Formula & Space group & Theory & Electron-phonon resistivity at 300 K [μΩ·cm] \\
\hline
Sr2V3Zn2Pd3 & P4/mmm & ML-GGA-PBEsol & 69 \\
hexagonal TaV2AlN2 & P6_3/mmc & ML-r²SCAN & 44 \\
orthorhombic Zr3AlC & Cmcm & ML-r²SCAN & 37 \\
tetragonal Ga9Cu14Ni10Pd3 & I-42m & ML-r²SCAN & 8 \\
VRh6Pd & P4/mmm & ML-r²SCAN & 15 \\
LaTiZn & Cmcm & ML-r²SCAN & 97 \\
monoclinic KZn7Fe7Ge15Ir & P2_1/m & ML-GGA-PBEsol & 99 \\
orthorhombic Hf4Mg27Mn8Ni9 & Cmm2 & ML-GGA-PBEsol & 84 \\
tetragonal NiRh18Zn10B8 & P4/mbm & ML-r²SCAN & 18 \\
orthorhombic CaLa & Amm2 & ML-GGA-PBEsol & 115 \\
orthorhombic BaCu3Al2 & Cmmm & ML-GGA-PBEsol & 22 \\
tetragonal Sc5BSe4 & I4/m & ML-r²SCAN & 31 \\